Properties predicted by machine learning for known or invented materials.

ML-r2SCAN+rVV10 run on rhombohedral Cs3RuCl6 (No. 146) finished: formation enthalpy = -1.75 eV/atom